Li2S4SiZn (space group #121), Al-for-Zn substitution | ML-HSE06 (remark: further charges may be stable) | transition level below conduction band (+1/0): 0.49 eV
BNa2O3Rb (space group #59), F-for-O substitution | ML-HSE06 (remark: further charges may be stable) | transition level below conduction band (+1/0): 0.73 eV
Cr2GaO8Rb (space group #12), Zn-for-Ga substitution | ML-r2SCAN with HSE06 band edges (remark: further charges may be stable) | transition level below conduction band (+1/0): 3.35 eV
Ta2Pd3Se8 (space group Pbam), W on Ta's site | ML-DD-RSH-CAM (remark: further charges may be stable) | transition level below conduction band (+1/0): 0.22 eV